ML-DFT (PBEsol) predicts that rhombohedral Ti₄Al₃N (R3̄m) has a resistivity at 300 K of 42.8 μΩ cm. ML-DFT (r2SCAN) predicts that orthorhombic Ta₄TiB₇ (001) (Cmm2) has a surface energy of 3.61 J/m2. ML-r2SCAN+rVV10 gives tetragonal Ti₄Nb₃Bi (101) (P4/mmm) a surface energy of 1.99 J/m2. an ML model of the study of a defect (r2SCAN, against HSE06's band edges) predicts that a fluorine-for-sulfur substitution (FS) in orthorhombic Y₃GaS₆ (Cmc2₁) (remark: further charges may be stable) has a defect's formation energy in mid-gap, under the growth that favours it of 0.57 eV. ML-DFT (r2SCAN) predicts that IrSi on Ga2AsP(001) has an interface energy of 1.40 J/m². ML-r2SCAN+rVV10 gives Ra3CaTi4O12 (I4mm) a predicted band gap of 2.34 eV. ML-r2SCAN+U+rVV10 gives rhombohedral Cs₃Rb₃Mg₄Br₁₄ (R3c) an electron effective mass of 0.36 m_e. ML-PBEsol + SOC predicts that orthorhombic KCu₄Au₄ (Cmmm) has a resistivity at 300 K of 9.5 μΩ cm. ML-r2SCAN+rVV10 with HSE06 band edges gives interstitial tellurium (Teᵢ) in hexagonal calcium monotelluride (CaTe) (P6₃/mmc) (under the most favorable growth conditions for the defect) (remark: further charges may be stable) a formation energy with Fermi level in mid gap of 2.13 eV. ML-r2SCAN+rVV10 predicts that the (11-23) surface of CsNdSe2 (P63/mmc) has a surface energy of 0.53 J/m2. ML-DFT (r2SCAN) predicts that the a-ZrO₂–Al₃Hf interface, with 2 O/nm² at the interface (remark: a learned potential made the glass; this method failed a lab check) has an effective work function of 3.65 eV. ML-DFT (r2SCAN) predicts that tetragonal MnPt₅Zn₂ (001) (I4/mmm) has a surface energy of 1.75 J/m2.